Rough figures, taken from calculations and perturbed at random

We ran approximate HSE06 on a complex of a calcium vacancy and the fluorine vacancy in CaF2 (space group Fm-3m) and found that its binding energy with the Fermi level at mid-gap is 1.41 eV.
We ran approximate HSE06 on Be at a Ga site next to Ti at a Ga site in β-Ga2O3 and found that its binding energy of the complex formed via Be_Ga(-1) + Ti_Ga(0) → Be_Ga–Ti_Ga(-1) is -0.11 eV.
We ran approximate HSE06 on Au on Si's site next to Ge on Si's site in Si-I and found that its binding energy associated with Au_Si(0) + Ge_Si(0) → Au_Si–Ge_Si(0) is 0.1 eV.
We ran approximate HSE06 on a S_N substitution beside Hf substituting for Al in wurtzite AlN and found that its thermodynamic +2/+1 level above the valence band is 3.56 eV.
When one In atom in place of a host Zn atom directly beside substitutional N on the O site in wurtzite ZnO (space group P63mc) is calculated with approximate HSE06, the transition level above valence band (+1/0) is 0.31 eV.
When a complex of B on the C site and B in place of one C atom in diamond is calculated with approximate HSE06, the energy released by the reaction B_C(-1) + B_C(-1) + h⁺ → B_C–B_C(-1) is 0.51 eV.
When a vacant O site with one N atom in place of a host O atom as its nearest neighbour in monoclinic HfO2 is calculated with approximate HSE06 (remark: the host may rearrange around N_O–v_O(+5); the host may rearrange around N_O(+3)), the fixed-charge binding energy for N_O(+3) + v_O(+2) → N_O–v_O(+5) is -0.92 eV.
When C on N's site next to a vacancy of Ga in wurtzite GaN (space group P63mc) is calculated with approximate HSE06 (remark: C_N–v_Ga(+4) can rearrange into a lower defect; C_N–v_Ga can rearrange into a lower defect; the host may rearrange around C_N(+3)), the reaction energy gain for C_N(+3) + v_Ga(+1) → C_N–v_Ga(+4) is 6.19 eV.
We ran approximate HSE06 on the first-neighbour pair formed by the O interstitial and substitutional Y on the Al site in α-Al2O3 and found that its +1/0 transition level relative to the CBM (downward) is 7.18 eV.
We ran approximate HSE06 on aluminum replacing a boron atom paired with carbon on the boron site in h-BN (space group P63/mmc) and found that its 0/-1 level relative to the VBM is 5.19 eV.
When Nb at a site normally held by W directly beside a vacant W site in bulk 2H-WS2 is calculated with approximate HSE06, the binding energy (attraction positive) for Nb_W(-1) + v_W(-1) → Nb_W–v_W(-2) is -0.53 eV.
We ran approximate r2SCAN on Fe migration by the interstitial mechanism in SnO2 (space group P42/mnm) (rutile, charge +3, unpaired electrons: 5) and found that its rate-limiting migration barrier (along [0 0 1]) is 0.26 eV.
When a V_Ge vacancy in rutile GeO2 (space group P42/mnm) is calculated with approximate HSE06 (remark: v_Ge(-4) may not be converged; v_Ge can rearrange into a lower defect), the transition level above valence band (-3/-4) is 2.06 eV.
We ran approximate HSE06 on the C-on-N substitution as a nearest neighbour of C at a site normally held by N in orthorhombic Si2N2O and found that its 0/-1 level, VBM-referenced is 2.04 eV.
When Al on Zn's site next to interstitial H in zinc-blende ZnS is calculated with approximate HSE06, the binding energy with pair and constituents neutral is 2.6 eV.
We ran approximate HSE06 on the interstitial Ge atom in charge state +4 in HfSiO4 (zircon-type) (remark: r2SCAN's barrier changed by +0.46 eV from the smaller supercell to the larger, so it may not be converged in the cell's size) and found that its migration barrier (along [0 0 1]) is 1.24 eV.
When the Li-on-Be substitution directly beside Li occupying one Be site in wurtzite BeO is calculated with approximate HSE06, the +1/0 level relative to the VBM is 0.1 eV.
When one Ga atom in place of a host As atom as a nearest neighbour of a single Li interstitial in zinc-blende GaAs (space group F-43m) is calculated with approximate HSE06, the pair binding energy at total charge 0 is 0.57 eV.
We ran approximate HSE06 on C substituting O and migrating via a O vacancy, q = 0 in garnet Y3Al5O12 and found that its kinetic barrier to long-range diffusion (in all three dimensions) is 2.77 eV.
When the Ni_Ta-V_Ta pair in rock-salt TaC is calculated with approximate r2SCAN, the migration barrier (in all three dimensions) is 3.83 eV.
When S in place of one O atom in bixbyite In2O3 is calculated with approximate HSE06 (remark: the host may rearrange around S_O(+6); S_O(+6) may not be converged; the host may rearrange around S_O(+4); S_O(+4) may not be converged), the transition level above valence band (+6/+4) is 0.43 eV.
When Mg_i(+2) in SiC (space group P63mc) (4H) is calculated with approximate HSE06, the migration barrier (within the (0 0 1) plane) is 2.4 eV.
We ran approximate HSE06 on S on As moving with a neighbouring V_As in charge state +2 in AlAs (zinc-blende) (remark: The guest and the vacancy have formal charges of one sign, so they may repel, and be kept together only by the definition) and found that its kinetic barrier to long-range diffusion (in all three dimensions) is 2.43 eV.
When Ti on Mo's site next to a vacancy of Mo in bulk 2H-MoS2 is calculated with approximate HSE06, the 0/-1 charge-state transition energy above the VBM is -0.1 eV.
When the -2 state of S in interstitial configuration in YF3 (orthorhombic) is calculated with approximate r2SCAN, the rate-limiting migration barrier (within the (1 0 0) plane) is 0.92 eV.
We ran approximate r2SCAN on diffusing F interstitials in Ta (space group Im-3m) (bcc) and found that its long-range migration barrier (in all three dimensions) is 0.46 eV.
When the Cd_In substitutional defect immediately neighbouring substitutional Cd on the In site in ZB InP is calculated with approximate HSE06, the complex binding energy, Cd_In(-1) + Cd_In(-1) + h⁺ → Cd_In–Cd_In(-1) is -0.01 eV.
When an interstitial O atom adjacent to one O atom in an interstitial position in Hf0.5Zr0.5O2 in hafnia's polar orthorhombic form, with Hf and Zr in alternate (001) planes is calculated with approximate HSE06 (remark: O_i–O_i(-4) may not be converged), the binding energy (positive if they attract) (O_i(-2) + O_i(-2) → O_i–O_i(-4)) is 1.03 eV.
We ran approximate HSE06 on Hf at a site normally held by Zr directly beside substitutional Ti on the Zr site in monoclinic ZrO2 and found that its association energy for Hf_Zr(0) + Ti_Zr(0) → Hf_Zr–Ti_Zr(0) is -0.04 eV.
We ran approximate r2SCAN on Si_Ga bound to a nearest-neighbour Ga vacancy, q = -2 in GaSb (zinc-blende) and found that its hopping barrier for long-range diffusion (in all three dimensions) is 2.37 eV.
We ran approximate HSE06 on a Si atom occupying a Ge site paired with a F interstitial in diamond-cubic Ge (space group Fd-3m) and found that its binding energy (positive if they attract) (Si_Ge(0) + F_i(+1) → Si_Ge–F_i(+1)) is 0.72 eV.
We ran approximate HSE06 on the O monovacancy in the first coordination shell of a single H interstitial in hexagonal La2O3 (space group P-3m1) and found that its pair binding energy for a Fermi level at the host's own trapped hole's level is -0.55 eV.